Machine-learning estimates, not calculations

tetragonal AgInS<sub>2</sub> (110)/tetragonal Cu<sub>2</sub>ZnGeSe<sub>4</sub> (101) stack | ML-r2SCAN+rVV10 | work of separation per unit area 0.7 J m-2
tetragonal Sn (100)/hexagonal La<sub>10</sub>Si<sub>8</sub>O<sub>3</sub> (10-10) stack | ML-r2SCAN+rVV10 | work of separation per unit area 1.6 J m-2
cubic V (111)/orthorhombic PdSi (011) stack | ML-r2SCAN+rVV10 | work of separation per unit area 4.7 J m-2
P63/mmc RhTe(10-10) on Pnma SrY2O4(100) | ML-r2SCAN+rVV10 (remark: this method failed a lab check: work of separation) | work of separation per unit area 0.5 J m-2